# Neural-network predictions for possibly hypothetical materials (not first-principles results)

orthorhombic Ag2SiSeS2 [Cmc2_1] by ML-r2SCAN -> ε∞ 6.63
(In2O3)0.538(ZnO)0.4(WO3)0.062 glass by ML-r2SCAN+rVV10 (remark: a learned potential made the glass) -> tensile modulus 103 GPa
monoclinic HfSe2Cl2(20-1) [C2/m], from the bulk band edges by ML-HSE06 -> IP 6.12 eV
orthorhombic KLuZnTe3 [Cmcm], V_K by ML-HSE06 (remark: further charges may be stable) -> (1+/0) thermodynamic transition level above the valence band edge 0.01 eV
monoclinic Y2Ga5Ag3Se4S8 [C2/c] by ML-r2SCAN and r2SCAN+rVV10 -> ε∞ 6.51
Al18Te15Se32H35 glass (at.%) by ML-r2SCAN+rVV10 (remark: a learned potential made the glass) -> density (d) 4.04 g/cm³
Co2Si4PdRh [Pm] by ML-PBEsol -> resistivity ρ at 300 K 23.7 uOhm cm
amorphous Zn55Al38Ga7 oxide by ML-r2SCAN+rVV10 (remark: a learned potential made the glass) -> tensile modulus 106 GPa
NbN(10-11) [P-6m2] deposited on Nd2O3(0001) [P-3m1] by ML-r2SCAN+rVV10 (remark: this method failed a lab check) -> ideal work of separation (W_sep) 2.35 J/m^2
Ta17Bi13Ge15Se55 glass (at.%) by ML-r2SCAN with HSE06's shift (remark: a learned potential made the glass; this method failed a lab check) -> predicted optical gap E_opt from Tauc extrapolation 1.49 eV
orthorhombic HfTiSn2 [Cmcm] by ML-r2SCAN -> bare plasma frequency ωpl 2.63 eV
Pr5Ru19P12 [P-62m], (30-32) surface by ML-RPBE -> Cl adsorption energy (RPBE) -1.82 eV